Machine-learning estimates, not calculations

ML-r²SCAN+rVV10 run on film of NaF(100) on ferroelectric orthorhombic HfO2(110) finished: work of separation = 1.07 J/m²
ML-r²SCAN+rVV10 run on film of TiB2(10-11) on Nb2B3(111) finished: work of separation = 3.57 J/m²
ML-r²SCAN+rVV10 run on film of GaO2H(100) on BaSnO3(110) finished: work of separation = 1.18 J/m²
ML-r²SCAN+rVV10 run on tugarinovite-type WO2(111)/NiAl(110) interface (remark: this method has passed no lab check, and failed one on pairs that react) finished: work of separation = 1.96 J/m²